However they are worded, all statements below give machine-learned estimates of the named method's results, not calculations or measurements. Some random noise has been added.

Here the relaxed work of adhesion for the Sn(100)/β-YF3-type YF3(001) interface with 1.12 ML of O (remark: this method failed a lab check: a work of adhesion's change between two substrates) is given by ML-estimated r2SCAN+rVV10 as 0.92 J/m².
The pair binding energy (neutral charge states, negative if unbound) that ML-estimated HSE06 assigns to the V_O defect directly beside interstitial Ru in bixbyite Y2O3 is about 2.76 eV.
This section concerns a vacant site bordered by one In in substitutional positions in silicon with Mo at an interstitial site attached, whose capture energy (drop in energy on adding one neutral interstitial to the neutral cluster) in ML-estimated HSE06 is 1.7 eV.
Turning to lithium niobate-type LiTaO3(10-10) covered first with S at a coverage of 1/2 ML and then with Cr(110) (remark: this method failed a lab check: a work of adhesion's change between two substrates), the ML-estimated r2SCAN+rVV10 interfacial work of separation (both surfaces relaxed, impurity retained by the one that binds it more strongly) amounts to 0.4 J/m2.
Note that the ML-estimated HSE06 neutral-interstitial binding energy for the complex formed when one N atom in an interstitial position joins the vacancy-dopant cluster Sn3V in Si is 2.94 eV.
ML-estimated HSE06 incremental interstitial binding energy for a single Au interstitial attached to a monovacancy with one S substituted in its first shell in germanium (remark: all defects neutral): 3.63 eV.
The ML-estimated HSE06 prediction for the sequential binding energy (energy with which the preformed neutral cluster holds one further neutral interstitial) of the Ag_i defect added to a monovacancy with two Te substituted in its first shell in germanium is 2.6 eV.
Going by ML-estimated HSE06, the pair binding energy (energy of the isolated neutral defects minus that of the neutral pair) for a defect pair in SiGe, ordered as zinc blende (the real alloy is random) with Pd occupying one Ge site next to substitutional N on the Ge site should be about 1.0 eV.
The segregation energy (energy change on moving the dopant from inside the semiconductor to its most stable interface site) for an interstitial Zn atom at the interface that Si(110) forms with NiP (remark: an idealized interface), according to ML-estimated r2SCAN, is -2.9 eV.
Within ML-estimated HSE06, the association energy (energy released on pairing, with all species neutral) for the first-neighbour pair formed by a single Sr atom replacing Ge and Na on the Ge sublattice in Ge comes to 3.1 eV.
We consider Mg on a host lattice site at the interface between Yb and SiGe(110) (remark: an idealized interface), for which the ML-estimated r2SCAN best-site segregation energy (interface minus semiconductor interior) is -2.62 eV.
When Si substituting for Sn and the Sc_i defect on neighbouring sites in litharge-type SnO is treated with ML-estimated HSE06, the neutral binding energy (referenced to the two isolated neutral defects, positive if pairing is favoured) is 0.1 eV.
